# Output of a DFT surrogate for real and hypothetical materials (not calculations)

Task: estimate the ML-r2SCAN meta-GGA result for a Rb3Ge2Sb6Se14(10-1) slab (P-1).
Answer: IP 4.63 eV

Q: What does ML-r2SCAN meta-GGA give for the (130) surface of NaLa2O2(AsO4) (Cmcm)?
A: The IP is 5.56 eV.